ML-HSE06+SOC gives the junction between Ga$_{0.125}$Al$_{0.875}$As and Al$_{0.1875}$In$_{0.8125}$P grown on GaAs(110) (remark: this method failed a lab check) a hole barrier from the first layer into the second of -0.06 eV.